Estimated by a model fitted to DFT

We ran ML-HSE06 on the nearest-neighbour configuration of the Ca_Zr substitutional defect and the Ta_Hf substitutional defect in Hf0.5Zr0.5O2 in hafnia's polar orthorhombic form, with Hf and Zr in alternate (001) planes and found that its energy released by the reaction Ca_Zr(0) + Ta_Hf(+1) → Ca_Zr–Ta_Hf(+1) is 0.25 eV.